{"formula": "V(110) on SrHfO3(001) (orthorhombic perovskite structure)", "xc": "ML-r2SCAN+rVV10 with HSE06 band edges", "ΦBn [eV]": 1.07}
{"formula": "Zn2Pd3Pt7", "sg": "P-3c1", "xc": "ML-r2SCAN", "formation energy [eV per atom]": -0.24}
{"formula": "Cs2SrPuGa8O16", "sg": "Pccn", "xc": "ML-r2SCAN", "electron effective mass m* [m_0]": 19.2}
{"formula": "Cu5Se", "sg": "P-3m1", "xc": "ML-PBEsol", "room-temperature resistivity [micro-ohm cm]": 15.6}
{"formula": "Bi2ZnSn", "sg": "P4/mmm", "xc": "ML-r2SCAN", "ωp [eV]": 7.94}
{"formula": "Im-3m Fe(110) on P63/mmc YCuO2(10-10)", "xc": "ML-r2SCAN+rVV10 with HSE06 band edges", "remark": "this method failed a lab check", "ΦBn [eV]": 1.81}
{"formula": "C5H6CdBr3N3O2", "sg": "P-1", "xc": "ML-r2SCAN+rVV10", "hole effective mass [m_0]": 4.2}
{"formula": "HfRh6As4 (11-22) surface", "sg": "P6/mmm", "xc": "ML-RPBE", "RPBE adsorption energy of S [eV]": -1.54}
{"formula": "SrY2Zn2SnO10", "sg": "P1", "xc": "ML-r2SCAN", "static k value": 14.3}
{"formula": "a-Y-Zr-Si-O-N (cation ratio Y:Zr:Si = 59:22:19, N/(N+O) = 0.4)", "xc": "ML-r2SCAN+rVV10", "remark": "a learned potential made the glass", "formation energy relative to the pure elements [eV per atom]": -2.83}
{"formula": "C8H7ClO3", "sg": "P21", "xc": "ML-HSE06", "predicted band gap [eV]": 4.20}
{"formula": "amorphous SiO2/HfO2 with an oxide layer of 50% Ag and 50% P", "xc": "ML-r2SCAN", "remark": "a learned potential made the glass; this method failed a lab check; the HfO2 is largely crystalline", "Vth change [V]": -0.855}